Machine-learning estimates for known or invented materials:

ML-r²SCAN on a learned potential's paths run on Ti8DyN7 (Fm-3m), N migration by the vacancy mechanism, path: the easiest finished: migration barrier = 3.54 eV